Surrogate-model predictions

| Compound | Space group | System | Theory | Result |
|---|---|---|---|---|
| GaAs (gallium monoarsenide) | - | tantalum–lithium defect pair (Ta_Ga–Li_i) | ML-estimated hybrid DFT (HSE06) | E_bind for neutral defects (energy cost of separating the pair) 0.19 eV |
| cubic Sc2O3 | Ia-3 | Lu on Sc's site next to Ti on Sc's site | ML-predicted hybrid DFT (HSE06) | E_bind for Lu_Sc^0 + Ti_Sc^- ⇌ (Lu_Sc-Ti_Sc)^- (energy cost of separating the pair) 0.09 eV |